Machine-learning estimates, not calculations

| crystal | space group | system | theory | remark | result |
|---|---|---|---|---|---|
| quartz (SiO₂) | P3₂21 | (Zn_Si + Oᵢ) complex | estimated HSE06 | shallow levels aren't counted | transition level above valence band (0/-1) 2.07 eV |
| monoclinic ZrO2 | P21/c | Fe on Zr's site next to In on Zr's site | ML-HSE06 | shallow levels aren't counted | transition level above valence band (+1/0) 0.65 eV |
| ferroelectric orthorhombic HfO₂ | - | (Li_Hf + Cᵢ) complex | ML-estimated HSE06 | shallow levels aren't counted | transition level above valence band (-3/-5) 4.58 eV |
| cubic C | Fd3̄m | (Hᵢ + Niᵢ) complex | ML-predicted HSE06 | shallow levels aren't counted | transition level above valence band (0/-1) 4.03 eV |
| bixbyite In2O3 | Ia-3 | interstitial C next to interstitial Cr | ML-HSE06 | shallow levels aren't counted | transition level above valence band (+4/+2) 1.45 eV |
| h-BN | P6₃/mmc | pair made of Al at the B position and the vanadium interstitial | estimated HSE06 | shallow levels aren't counted | transition level above valence band (0/-1) 4.43 eV |
| quartz-type GeO₂ | - | (Sc_Ge + Va_Ge) complex | ML-HSE06 | shallow levels aren't counted | transition level above valence band (-1/-2) 3.98 eV |
| α-Al2O3 | R-3c | Mn on Al's site next to interstitial Cr | ML-predicted HSE06 | shallow levels aren't counted | transition level above valence band (0/-1) 5.84 eV |
| wurtzite AlN | - | (As_N + Va_Al) complex | ML-HSE06 | shallow levels aren't counted | transition level above valence band (+1/0) 2.29 eV |
| zinc-blende GaAs | F-43m | Ga on As's site next to Sc on Ga's site | ML-HSE06 | shallow levels aren't counted | transition level above valence band (-1/-2) 0.9 eV |
| 4H-SiC | - | (F_C + Se_Si) complex | ML-HSE06 | shallow levels aren't counted | transition level above valence band (+1/0) 2.47 eV |
| beta-Si3N4 | P63/m | vacancy of N next to interstitial O | estimated HSE06 | shallow levels aren't counted | transition level above valence band (-1/-3) 4.81 eV |
| zinc-blende GaSb | - | (Cl_Sb + Cuᵢ) complex | surrogate HSE06 | shallow levels aren't counted | transition level above valence band (+1/-1) 0.66 eV |
| cubic Y₂O₃ | - | (Ga_O + Mnᵢ) complex | surrogate HSE06 | shallow levels aren't counted | transition level above valence band (+1/0) 3.3 eV |
| molybdenite (MoS₂) | P6₃/mmc | (Al_Mo + P_S) complex | surrogate HSE06 | shallow levels aren't counted | transition level above valence band (-2/-3) 1.09 eV |
| B4 ZnO | - | (Feᵢ + Znᵢ) complex | estimated HSE06 | shallow levels aren't counted | transition level above valence band (+2/+1) 2.38 eV |